Machine-learning estimates, not calculations

Formula	Theory	Remark	Interfacial work of separation [J m-2]
NbAu2 (10-10)/NiSb2 (010)	surrogate r²SCAN+rVV10	-	2.82
IrO2 (101)/Pd (100)	surrogate r²SCAN+rVV10	-	2.57
Na3Sb (0001)/CdBr2 (0001) [4H polytype]	surrogate r²SCAN+rVV10	-	0.31
Sb2Te (0001)/PbTi3O7 (101)	surrogate r²SCAN+rVV10	this method failed a lab check: work of separation	0.33